crystal; symmetry; method; optical anisotropy Δn in the long-wavelength limit
Na3V2AuO6; C2/m, no. 12; ML-r²SCAN shifted to the HSE06 gap; 0.40
BaCaO2; P21/m, no. 11; ML-r²SCAN+rVV10 shifted to the HSE06 gap; 0.0269
NaCa2YTe4; P2/m, no. 10; ML-r²SCAN shifted to the HSE06 gap; 0.055
MnCuOsF6; P-31c, no. 163; ML-r²SCAN+U shifted to the HSE06 gap; 0.057
Fr3Cs3Ca4H8F6; Immm, no. 71; ML-r²SCAN shifted to the HSE06 gap; 0.0106
O2CrF2; P-3m1, no. 164; ML-r²SCAN shifted to the HSE06 gap; 0.170
Rb2Au2TiTe4; C222, no. 21; ML-r²SCAN+rVV10 shifted to the HSE06 gap; 0.127
Na3BiO3; P-1, no. 2; ML-r²SCAN shifted to the HSE06 gap; 0.078
PClF4; Cmcm, no. 63; ML-r²SCAN+rVV10 shifted to the HSE06 gap; 0.070
C13H11Cl2SO; P-1, no. 2; ML-r²SCAN+rVV10 shifted to the HSE06 gap; 0.58
NaMo2SbO8; I-4, no. 82; ML-r²SCAN shifted to the HSE06 gap; 0.120
C4H9Br2SO2; P212121, no. 19; ML-r²SCAN+rVV10 shifted to the HSE06 gap; 0.066